Estimated by a model fitted to DFT

Crystal & Method & Remark & Result \\
\hline
B2 ErMg (100)/rhombohedral SnSb2Te4 (0001) interface & ML-r2SCAN+rVV10 & this method failed a lab check: work of separation & work per unit area to separate the interface into two free surfaces 2.5 J m-2 \\
hexagonal Ti2InN (0001)/cubic YPd3 (110) interface & ML-r2SCAN+rVV10 & - & work per unit area to separate the interface into two free surfaces 4.34 J m-2 \\
Ni(111) on Ti-ended Ti5Si3(0001) (Mn5Si3 structure) & ML-r2SCAN+rVV10 & this method has passed no lab check, and failed one on pairs that react & reversible work per unit area to separate the interface into two free surfaces 3.79 J m-2 \\
cubic RuAl (100)/trigonal Ge2As2Te5 (0001) interface & ML-r2SCAN+rVV10 & this method failed a lab check: work of separation & work per unit area to separate the interface into two free surfaces 3.07 J m-2 \\